Estimated by a model fitted to DFT

Q: What does ML-estimated r2SCAN+rVV10 give for BeO(10-10) [P6_3mc] with a Li3As(10-10) [P6_3/mmc] overlayer?
A: The separation work is 0.71 J/m2.

Task: estimate the ML-estimated r2SCAN+rVV10 result for P63mc BeO(10-10) on Cmcm KCuO2(010).
Answer: separation work 0.37 J/m2

Q: What does ML-estimated r2SCAN+rVV10 give for ThS2(100) [Pnma] with a NbC(100) [Fm-3m] overlayer (remark: this method failed a lab check: work of separation)?
A: The separation work is 0.86 J/m2.

Q: What does ML-estimated r2SCAN+rVV10 give for PbI2(0001) [P6_3mc] [4H polytype] with a KSmS2(10-11) [R-3m] overlayer?
A: The separation work is 0.18 J/m2.